# ML estimates for possibly hypothetical materials (not calculations)

With ML-HSE, we obtain for PuGaKSe₃ (space group Cmcm) a predicted E_gap of 0.2 eV.
With ML-r2SCAN+U, we obtain for Er2CuGe4O12 (space group P-1) an electron band mass of 12 m_0.
Calculations on the (001) facet of Ga₄PrB₄ (space group P4₂/nmc) with ML-RPBE yield a S adsorption energy (RPBE) of -1.3 eV.
Calculations on Co₃Mn₃Si₂ (space group R3m) with ML-HSE yield a predicted E_gap of 0.0 eV.